Estimates for ideal, clean interfaces

TmMg(110)/CuAl(10-1) interface by estimated r2SCAN+rVV10 → work of separation 2.69 J/m²
Pt(001) on Al-ended Nb2AlC(0001) (211 MAX structure) by estimated r2SCAN+rVV10 (remark: this method has passed no lab check, and failed one on pairs that react) → work of separation 5.8 J/m²
TiW(111) [bcc (111)]/Tm(10-10) interface by estimated r2SCAN+rVV10 → work of separation 3.63 J/m²
Zr(0001) on TaN-ended Ta2N(10−11) (ε-Fe2N structure) by estimated r2SCAN+rVV10 (remark: this method has passed no lab check, and failed one on pairs that react) → work of separation 3.79 J/m²
Cu(111)/TiAlN2(001) [rock salt (100)] interface by estimated r2SCAN+rVV10 → work of separation 2.34 J/m²
Pd7Se4(010)/ferroelectric orthorhombic HfO2(100) interface by estimated r2SCAN+rVV10 (remark: this method failed a lab check: work of separation) → work of separation 0.97 J/m²
R-3m NaLuS2(10-14) on F-43m GaP(110) by estimated r2SCAN+rVV10 → work of separation 0.66 J/m²
LaMg(110)/AlB2-type YSi2(11-20) interface by estimated r2SCAN+rVV10 → work of separation 1.85 J/m²
Fd-3m TiW(110) [bcc (110)] on Immm Ti3B4(001) by estimated r2SCAN+rVV10 → work of separation 3.51 J/m²
Cs2SnCl6(111)/CaMg2Bi2(0001) interface by estimated r2SCAN+rVV10 → work of separation 0.51 J/m²
Pnma NiSi(001) on P4/mmm K2PtCl4(001) by estimated r2SCAN+rVV10 (remark: this method failed a lab check: work of separation) → work of separation 0.46 J/m²
P42/mnm V8N(100) on C2/m Ni3Sn4(001) by estimated r2SCAN+rVV10 → work of separation 3.9 J/m²
NiAl(110)/PbF2(111) (fluorite structure) stack by estimated r2SCAN+rVV10 (remark: this method failed a lab check: a work of adhesion's change between two substrates) → work of separation 1.08 J/m²
MoN(11-20)/Sb2Te(0001) interface by estimated r2SCAN+rVV10 → work of separation 1.36 J/m²
AlGaN2(010) [wurtzite (10-10)]/LiTa3O8(010) interface by estimated r2SCAN+rVV10 → work of separation 1.99 J/m²
Im-3m Na(100) on C2/c Ba2ZnO3(001) by estimated r2SCAN+rVV10 (remark: this method failed a lab check: work of separation) → work of separation 0.59 J/m²
Mg(0001)/PtTe(0001) interface by estimated r2SCAN+rVV10 → work of separation 0.9 J/m²
Fm-3m Ag(111) on Cmcm ScGe(010) by estimated r2SCAN+rVV10 → work of separation 1.69 J/m²
HfS3(001)/SrF2(111) interface by estimated r2SCAN+rVV10 → work of separation 0.29 J/m²
Fm-3m NbC(100) on Fd-3m LiGa(111) by estimated r2SCAN+rVV10 → work of separation 1.25 J/m²
Cu(111)/Ti-ended CaTiO3(010) (orthorhombic perovskite structure) stack by estimated r2SCAN+rVV10 (remark: this method failed a lab check: a work of adhesion's change between two substrates) → work of separation 1.13 J/m²
InBi(001)/ferroelectric orthorhombic ZrO2(110) interface by estimated r2SCAN+rVV10 (remark: this method failed a lab check: work of separation) → work of separation 0.45 J/m²
NiAl(110)/Pt2Si(101) interface by estimated r2SCAN+rVV10 → work of separation 2.81 J/m²
TaRuSb(110)/Ba2SnO4(001) interface by estimated r2SCAN+rVV10 → work of separation 1.65 J/m²